Learned estimates of DFT results (not calculations).

ML-HSE gives the (103) BaCd2P2 surface [I4/mmm] (from the bulk band edges) an E_vac − E_VBM of 4.0 eV. ML-HSE predicts that the (111) surface of Cd2CaSnS4 [P2/m] (from the bulk band edges) has an E_vac − E_VBM of 4.3 eV. ML-HSE gives the (0001) Li3Hf3Ta2Co5Ge5 surface [R3m] (from the bulk band edges) an E_vac − E_VBM of 3.7 eV. ML-HSE gives the (001) surface of popovite (Cu5O2(AsO4)2) (from the bulk band edges) an E_vac − E_VBM of 7.7 eV. ML-r²SCAN+rVV10 predicts that the (001) Tm(OH)2Br surface [P2_1/m] (from the bulk band edges) (remark: 4f levels left out) has an E_vac − E_VBM of 7.2 eV. ML-HSE predicts that the (0001) Ca2NiWO6 surface [R-3m] (from the bulk band edges) has an E_vac − E_VBM of 5.5 eV. ML-HSE predicts that the (10-10) La3AgO5 surface [P-6m2] (from the bulk band edges) has an E_vac − E_VBM of 5.5 eV. ML-HSE predicts that the (010) surface of ZnPdSiO4 [Cmcm] (from the bulk band edges) has an E_vac − E_VBM of 8.1 eV.